Estimates for ideal, clean interfaces

At the ML-r2SCAN+rVV10 level, P4_12_12 Ti5Si4(001) deposited on Pm-3m Ca3BiN(110) (remark: this method failed a lab check: work of separation) shows a work of separation of 1.99 J/m². At the ML-r2SCAN+rVV10 level, P6_3/mmc Ru(10-10) deposited on I4/mmm TaNi2(001) shows a work of separation of 5.1 J/m².